Predictions of a model fitted to DFT (not first-principles results)

| formula | theory | remark | mean bond length [Å] |
|---|---|---|---|
| ZrCuTi metallic glass (atomic ratio Zr:Cu:Ti = 72:19:9) | ML-DFT (r2SCAN) | a learned potential made the glass | 3.079 |
| a-Ta–Si–Nb–O (17.7 at.% Ta, 10.2 at.% Si, 2.1 at.% Nb and 70 at.% O) | ML-r2SCAN+rVV10 | a learned potential made the glass | 1.851 |
| amorphous W80P12Sc8 | ML-DFT (r2SCAN) | a learned potential made the glass | 2.873 |
| WZrSiB metallic glass (atomic ratio W:Zr:Si:B = 89:3:2:6) | ML-DFT (r2SCAN) | a learned potential made the glass | 2.854 |
| amorphous Fe47K24Zr22Al7 oxide | ML-r2SCAN+rVV10 | a learned potential made the glass | 2.284 |
| a-Zn–Ge–Ti–O (32.2 at.% Zn, 7.5 at.% Ge, 4.4 at.% Ti and 55.9 at.% O) | ML-r2SCAN+rVV10 | a learned potential made the glass | 1.946 |
| a-GeSiAsSb (atomic ratio Ge:Si:As:Sb = 60:4:11:25) | ML-r2SCAN+rVV10 | a learned potential made the glass | 2.578 |
| amorphous Ta76Si20Zr4 oxide | ML-r2SCAN+rVV10 | a learned potential made the glass | 1.903 |
| a-NbSbTeSe (atomic ratio Nb:Sb:Te:Se = 13:43:33:11) | ML-r2SCAN+rVV10 | a learned potential made the glass | 2.786 |
| amorphous Sn77Zr12Sb11 oxide | ML-r2SCAN+rVV10 | a learned potential made the glass | 2.072 |
| a-Si–Zr–O–N (35.4 at.% Si, 2.3 at.% Zr, 36.1 at.% O and 26.2 at.% N) | ML-r2SCAN+rVV10 | a learned potential made the glass | 1.718 |
| a-BaSiCN (atomic ratio Ba:Si:C:N = 61:9:6:24, 2.467 g/cc) | ML-r2SCAN+rVV10 | a learned potential made the glass | 2.790 |
| a-BCN (atomic ratio B:C:N = 21:69:10, 2.812 g/cc) | ML-r2SCAN+rVV10 | a learned potential made the glass | 1.513 |
| a-LuBaSe (atomic ratio Lu:Ba:Se = 43:25:32) | ML-r2SCAN+rVV10 | a learned potential made the glass | 3.087 |
| TiCoB metallic glass (atomic ratio Ti:Co:B = 63:12:25) | ML-DFT (r2SCAN) | a learned potential made the glass | 2.652 |
| FeZrBP metallic glass (atomic ratio Fe:Zr:B:P = 45:20:28:7) | ML-DFT (r2SCAN) | a learned potential made the glass | 2.544 |
| a-B–La–Al–Si–O–N (16.5 at.% B, 12.4 at.% La, 11.5 at.% Al, 5.5 at.% Si, 18.9 at.% O and 35.1 at.% N) | ML-r2SCAN+rVV10 | a learned potential made the glass | 2.053 |
| amorphous Ti75Sc25 oxide | ML-r2SCAN+rVV10 | a learned potential made the glass | 1.990 |
| amorphous Se₄₀Ag₃₄Nb₂₆ | ML-r2SCAN+rVV10 | a learned potential made the glass | 2.734 |
| a-Sr–Zn–O–N (47.8 at.% Sr, 7.8 at.% Zn, 22.2 at.% O and 22.2 at.% N) | ML-r2SCAN+rVV10 | a learned potential made the glass | 2.682 |
| amorphous Ga60Sb40 oxide | ML-r2SCAN+rVV10 | a learned potential made the glass | 1.943 |
| amorphous Ba89Ti11 oxide | ML-r2SCAN+rVV10 | a learned potential made the glass | 2.626 |
| a-Si31.1Lu2.7O66.2 | ML-r2SCAN+rVV10 | a learned potential made the glass | 1.683 |
| amorphous Co25Fe51Pb24 | ML-DFT (r2SCAN) | a learned potential made the glass | 2.692 |